Approximate values: calculated results with some random noise added.

In this work, the average segregation energy per defect for the Ru(10-11) GB with Cl_i at site 2 at the approximate LDA (VASP, on a learned potential's structure, mesh ang: 32) level is -0.95 eV.
Within the approximate r2SCAN+rVV10 approximation, the ideal work of separation for Cu2HgSiSe4 (110)/triclinic HfZrO4 (101) [baddeleyite (-101)] takes the value about 0.60 J m-2.
Entry for Be on In's site next to N on P's site in zinc-blende InP (F-43m): approximate HSE06 hybrid DFT pairing energy (isolated defects minus complex) for neutral defects = about -0.43 eV.
With exchange and correlation described by approximate HSE06 hybrid DFT, the migration energy in the (1 1 1) plane for Au migration by the interstitial mechanism in CaF2 (Fm-3m, fluorite-type, charge -1) (remark: In r2SCAN a form with the displaced host atom further from the guest, or the host further rearranged, lies up to 0.6 eV below the lowest compact form; The lowest form's or the saddle's largest moves, in the smaller cell and then in HSE06, add up to over 0.8 Å, so HSE06's value is less sure) is 0.55 eV.
Method: approximate r2SCAN meta-GGA; property: (6+/4+) defect level above the top of the valence band; structure: a N substitutional on O adjacent to a H interstitial defect in o-HfO2 (Pca2_1, #29) (remark: the host may rearrange around N_O–H_i(+6); N_O–H_i(+6) may not be converged); value: about 0.20 eV.
The entry for silicon contacted by amorphous Co0.50Si0.50 (sample 2) with P in place of Si at site 3 of plane 3 (4 neighboring Si atoms) records the approximate r2SCAN (Ansatz, unrelaxed) impurity segregation energy from the bulk as -0.8 eV.
Within the approximate HSE06 with spin–orbit coupling approximation, the ΔEc (Al0.9375Ga0.0625As relative to In0.1875Ga0.8125As0.5P0.5) for In0.1875Ga0.8125As0.5P0.5/Al0.9375Ga0.0625As on GaAs(001) takes the value 0.01 eV.
As for the AlxGa1−xSb (x = 0.3125)–InxGa1−xSb (x = 0.125) heterointerface on GaSb(001), the ΔEv (Al0.3125Ga0.6875Sb relative to In0.125Ga0.875Sb) with approximate HSE06 with spin–orbit coupling comes out at about -0.17 eV.
The approximate PBE0 functional places the pairing energy (isolated defects minus complex) for Mg_Al′ + V_O× ⇌ (Mg_Al–V_O)′ for a Mg substitutional on Al adjacent to the O vacancy in θ-Al2O3 at about 0.39 eV.
Modelling C on Ge's site next to Sn on Ge's site in diamond-cubic Ge (Fd-3m) with approximate HSE06 hybrid DFT, one finds that the pairing energy (isolated defects minus complex) for neutral defects is 0.3 eV.
The table lists the approximate r2SCAN (VASP, relaxed, k points: 4) impurity segregation energy from the bulk for sample 13 of the S-doped a-Ti0.50Si0.50/Si contact (dopant on Si site 12 of the film, coordination shell of 7 Ti) as about -2.69 eV.
For reference, the approximate PBE0 (0/1-) defect level above the top of the valence band for a Lu substitutional on Hf adjacent to a Ti substitutional on Hf in monoclinic HfO2 is 1.10 eV.
In the approximate HSE06 hybrid DFT description of a H interstitial defect adjacent to a H interstitial defect in 3C-SiC (F-43m, #216), the (2+/0) defect level below the bottom of the conduction band is about 1.6 eV.
Approximate r2SCAN (VASP, relaxed) | silicon contacted by amorphous Ti0.50Si0.50 (sample 23) with B in place of Si at site 1 of plane 5 (4 neighboring Si atoms) | impurity segregation energy from the bulk | -0.21 eV
In the approximate r2SCAN meta-GGA description of Si hopping between interstitial positions in Ga1 N1 (+2 charge state) (remark: In r2SCAN a form with the displaced host atom further from the guest, or the host further rearranged, lies up to 0.3 eV below the lowest compact form), the activation barrier for 3D migration (upper bound) is 1.8 eV.
Estimated barrier height ΦBn for the VIr3/GaAs (110) interface (remark: this method failed its lab check) (approximate r2SCAN with HSE06 band edges): about 0.22 eV.
